Machine-learning estimates for known or invented materials.

compound & symmetry & theory & electron mass (in the ab plane) [m_e] \\
\hline
Cs$_4$CoO$_4$ & P4$_2$/nmc & ML-r²SCAN+U & 17.0 \\
LiY2CuO2Te2 & P-4m2 & ML-r2SCAN meta-GGA & 1.46 \\